At the ML-r²SCAN+rVV10 level, the Pd(001)/zinc blende-type SiC(110) interface (remark: this method failed a lab check) shows a work of separation of 3.8 J/m². At the ML-r²SCAN+rVV10 level, the Sb(0001)/BaWO₄(001) interface (remark: this method failed a lab check) shows a work of separation of 0.3 J/m². According to ML-r²SCAN+rVV10, the Sb(0001)/PtCoO₂(011̄2) interface (remark: this method failed a lab check) has a work of separation of 1.0 J/m². According to ML-r²SCAN+rVV10, Ag(001) on WB(112) (α-MoB structure) (remark: this method failed a lab check) has a work of separation of 2.3 J/m². According to ML-r²SCAN+rVV10, the Ag(001)/AlN(101̄0) interface (remark: this method failed a lab check) has a work of separation of 1.5 J/m². At the ML-r²SCAN+rVV10 level, the Cd(0001)/rutile-type GeO₂(101) interface (remark: this method failed a lab check) shows a work of separation of 0.9 J/m². At the ML-r²SCAN+rVV10 level, the Cr(110)/NbO(110) interface (remark: this method failed a lab check) shows a work of separation of 3.4 J/m². According to ML-r²SCAN+rVV10, the Na(110)/HfC(001) interface (remark: this method failed a lab check) has a work of separation of 0.9 J/m². At the ML-r²SCAN+rVV10 level, the Ni(111)/KBr(001) interface (remark: this method failed a lab check) shows a work of separation of 0.5 J/m². At the ML-r²SCAN+rVV10 level, the Tl(0001)/CaZrO₃(001) interface (remark: this method failed a lab check) shows a work of separation of 0.5 J/m². According to ML-r²SCAN+rVV10, the Pd(001)/V₂C(110) interface (remark: this method failed a lab check) has a work of separation of 4.6 J/m². According to ML-r²SCAN+rVV10, the La(001)/PbF₂(110) interface (remark: this method failed a lab check) has a work of separation of 2.3 J/m². According to ML-r²SCAN+rVV10, the Ag(111)/BeO(101̄0) interface (remark: this method failed a lab check) has a work of separation of 0.5 J/m². According to ML-r²SCAN+rVV10, the Ba(110)/B-ended Mo₂B(001) interface (remark: this method failed a lab check) has a work of separation of 2.1 J/m². According to ML-r²SCAN+rVV10, the CoAl(110)/Mg-ended KMgF₃(001) interface (remark: this method failed a lab check) has a work of separation of 0.5 J/m². At the ML-r²SCAN+rVV10 level, the Os(0001)/ZnO(112̄0) interface (remark: this method failed a lab check) shows a work of separation of 1.8 J/m². According to ML-r²SCAN+rVV10, the Ta(110)/Mo₂C(101) interface (remark: this method failed a lab check) has a work of separation of 4.9 J/m². According to ML-r²SCAN+rVV10, the Bi(0001)/PbO(001) interface (remark: this method failed a lab check) has a work of separation of 0.3 J/m². According to ML-r²SCAN+rVV10, the Cu(001)/CdF₂(111) interface (remark: this method failed a lab check) has a work of separation of 0.9 J/m². At the ML-r²SCAN+rVV10 level, the RuAl(110)/CaSnO₃(001) interface (remark: this method failed a lab check) shows a work of separation of 2.3 J/m². At the ML-r²SCAN+rVV10 level, Re(0001) on LaOBr(001) (matlockite structure) (remark: this method failed a lab check) shows a work of separation of 0.5 J/m². According to ML-r²SCAN+rVV10, the Ni(001)/CdF₂(111) interface (remark: this method failed a lab check) has a work of separation of 1.1 J/m². According to ML-r²SCAN+rVV10, the Ta(110)/VC(001) interface (remark: this method failed a lab check) has a work of separation of 4.2 J/m². At the ML-r²SCAN+rVV10 level, Al(111) on CeO2(110) (fluorite structure) (remark: this method failed a lab check) shows a work of separation of 2.0 J/m². According to ML-r²SCAN+rVV10, the Fe(110)/VB(111) interface (remark: this method failed a lab check) has a work of separation of 5.0 J/m². At the ML-r²SCAN+rVV10 level, the Zn(0001)/NiGe(011) interface (remark: this method failed a lab check) shows a work of separation of 1.5 J/m². According to ML-r²SCAN+rVV10, the Tl(0001)/Si₂N₂O(010) interface (remark: this method failed a lab check) has a work of separation of 0.9 J/m². According to ML-r²SCAN+rVV10, the NiAl(110)/LiCl(001) interface (remark: this method failed a lab check) has a work of separation of 0.2 J/m². At the ML-r²SCAN+rVV10 level, the CoAl(110)/ZnWO₄(010) interface (remark: this method failed a lab check) shows a work of separation of 1.0 J/m². According to ML-r²SCAN+rVV10, the K(110)/Al-ended V₂AlC(0001) interface (remark: this method failed a lab check) has a work of separation of 0.9 J/m². At the ML-r²SCAN+rVV10 level, the CoAl(110)/Pt₂Si(101) interface (remark: this method failed a lab check) shows a work of separation of 3.1 J/m². According to ML-r²SCAN+rVV10, Al3Sc(111) on PtCoO2(01−12) (delafossite structure) (remark: this method failed a lab check) has a work of separation of 3.1 J/m².